Estimates, from a fitted model

Columns: ML-estimated Debye temperature [K]; ML-estimated thermal conductivity [W/(cm K)]; ML-estimated bulk modulus [gigapascals]; ML-estimated melting point [K]; ML-estimated elastic modulus [gigapascals]
Co<sub>0.5</sub>Ir<sub>0.5</sub>O<sub>2</sub> 440 0.133 210 1390 196
CaRh<sub>2</sub>Zn<sub>10</sub> 340 0.303 100 1193 133
PbDyFe<sub>2</sub>O<sub>5</sub> 360 0.0282 130 1547 156
TmPdGe 270 0.135 120 1830 140
Tb<sub>5</sub>Cd<sub>2</sub>Ge<sub>9</sub>Os<sub>3</sub> 270 0.053 110 1542 139
HfZr4C3 460 0.253 160 2813 251
Zr<sub>3</sub>GeSi<sub>2</sub> 480 0.239 140 2412 231
Ba0.92Ni4Sb8.35Sn3.65 260 0.140 79 1089 109
Ni0.3145Co0.5355V2Se4 270 0.0211 80 1294 95
Sr<sub>5</sub>Co<sub>4</sub>S<sub>11</sub> 280 0.0148 55 1432 71
Cu<sub>2</sub>EuMnS<sub>4</sub> 260 0.0161 74 1285 67
SrIr<sub>2</sub>Ge<sub>2</sub> 280 0.268 100 1891 163
Cu<sub>4</sub>HoPt 290 0.313 140 1470 141
LuGa<sub>2</sub>Os 260 0.097 140 1674 154
LaAg0.12K0.28O2 (Pbcm) 340 0.0212 100 1892 113
Sn<sub>1.08</sub>PtSb<sub>0.92</sub> 250 0.0391 120 1306 139
ErSnNi2 300 0.136 120 1592 123
MnV6Sn6 360 0.0299 110 1410 165
BaGeHg 180 0.0113 42 1113 59
SrGa<sub>0.44</sub>Al<sub>0.56</sub>Ge (No. 187) 280 0.122 51 1300 86
Dy<sub>5</sub>Ge<sub>2</sub>Bi<sub>2</sub> 220 0.0148 66 1871 94
SrCu<sub>2</sub>P<sub>2</sub> 340 0.173 80 1380 117
Tl<sub>2</sub>Pd<sub>3</sub> 200 0.155 110 1093 86
Pd<sub>0.17</sub>Rh<sub>0.83</sub> 440 1.16 250 1998 311
Ca<sub>2</sub>Sn<sub>3</sub>S 250 0.153 49 1177 64
Li<sub>2</sub>CdSi (No. 216) 360 0.0252 48 1008 75
SrAgN 270 0.0266 69 1286 90
Ta0.9Nb0.1Fe1.23S3 290 0.0245 63 1483 89
VCoGeOs 300 0.056 240 1706 186
Zr<sub>4</sub>Sc<sub>2</sub>O 310 0.054 100 1672 125
SrPt<sub>0.3</sub>Zn<sub>0.7</sub>Ge 270 0.082 58 1419 85
Co7Ge4As6 370 0.058 120 1097 175